Learned estimates of DFT results for possibly hypothetical materials.

Formula; Space group; Case; Theory; Remark; Result
BaAuP; P213; -; ML-HSE06; -; estimated E_gap 0.92 eV
ordered ZnSe0.25S0.75; R3m; antisite Se on the Zn sublattice (Se_Zn); ML-r2SCAN with HSE06 band edges; further charges may be stable; transition level ε(+1/0) measured from the VBM 0.41 eV
glassy Si0.31Se0.69; -; -; ML-r2SCAN+D3; a learned potential made the glass; formation energy per atom (ΔE_f) -0.37 eV/atom
interface of ZnO with AlxGa1−xN (x = 0.6875) on a (0001) GaN substrate; -; -; ML-HSE06 + spin-orbit coupling; this method failed a lab check; electron barrier from ZnO into Al0.6875Ga0.3125N 1.22 eV
glassy Si0.85Sc0.15O1.93; -; -; ML-HSE06; a learned potential made the glass; estimated E_gap (incl. tail states) 5.90 eV
Mo1 O5 Se1; P4/n; -; ML-r2SCAN+U; -; estimated E_gap 2.60 eV
glassy Ge0.11Si0.27Se0.62; -; -; an ML model of a learned potential; -; density 3.36 g/cm³
Mg1 O3 Si1; Pbca; substitutional As on the Si site (As_Si); ML-r2SCAN with HSE06 band edges; further charges may be stable; transition level ε(+1/0) measured from the VBM 3.97 eV
Al4 Pt13 Y6; Im-3m; -; ML-r²SCAN; -; ΔH_f -1.28 eV/atom
Al2 Si2 Ti1 Zr1; R3m; -; ML-r²SCAN; -; estimated E_gap 0.00 eV
Er3CuGeS7; P63; (11-20) surface; ML-r²SCAN; -; surface energy γ 0.85 J/m²
interface of Si0.59375Ge0.28125Sn0.125 with Ge on a (110) InP substrate; -; -; ML-HSE06 + spin-orbit coupling; this method failed a lab check; electron barrier from Si0.59375Ge0.28125Sn0.125 into Ge -0.12 eV
Ge5 Ir1 Rh1 Sb5; Fm-3m; -; ML-PBEsol; -; electron-phonon resistivity at 300 K 71 μΩ cm
interface of β-AlxIn1−xGaO3 (x = 0.75) with β-Al0.25In0.5Ga1.25O3 on a (−201) β-Al1.5Ga0.5O3 substrate; -; -; an ML model of a dielectric-dependent hybrid + spin-orbit coupling; this method failed a lab check; hole barrier from β-Al0.75In0.25GaO3 into β-Al0.25In0.5Ga1.25O3 -0.34 eV
amorphous B1O0.91N0.39 on 4H-SiC; -; -; ML-r2SCAN with hybrid band edges; "a learned potential made the glass; this method failed a lab check"; electron barrier from 4H-SiC into B1O0.91N0.39 3.44 eV
interface of β-Sc2S3 with β-(AlxGa1−x)2O3 (x = 0.25) on a (010) β-AlGaO3 substrate; -; -; an ML model of a dielectric-dependent hybrid + spin-orbit coupling; this method failed a lab check; hole barrier from β-Sc2S3 into β-Al0.5Ga1.5O3 0.25 eV